A fitted model's guesses for known or invented materials:

When trigonal ordered CrSe1.5S0.5 [P3m1] is calculated with ML-r2SCAN, the bulk modulus K is 30.7 GPa.
We ran ML-r2SCAN+U on monoclinic Ca2BiNiO6 [P2_1/m] and found that its bulk modulus K is 132 GPa.